Rough figures, taken from calculations and perturbed at random

boron nitride (BN) [P6_3/mmc], vacancy-mediated arsenic diffusion on the nitrogen sublattice, hexagonal, charge state +1 by approximate r2SCAN meta-GGA → migration energy in the (0 0 1) plane 5.56 eV